formula & space group & method & K$_0$ [GPa] \\
\hline
Al$_3$BeLaAs$_4$O & P3m1, No. 156 & ML-DFT (PBEsol) & 80 \\
Al$_{11}$MnSr & C2/m, No. 12 & ML-r2SCAN meta-GGA & 76 \\
FeCdB$_3$O$_6$F$_2$ & P2$_1$/c, No. 14 & ML-r2SCAN meta-GGA & 106 \\
Rh$_{28}$Pt$_{23}$Sn$_9$Ba$_2$ & Cm, No. 8 & ML-r2SCAN meta-GGA & 194 \\